According to ML-r²SCAN+U and HSE06, PoB2O4 (No. 15) has a static permittivity of 12.